Approximate values from a learned model for materials that may not exist (not calculations):

Task: estimate the ML-r2SCAN+rVV10 result for YInSe2 (R3m).
Answer: m_h (∥ ab) 0.55 mₑ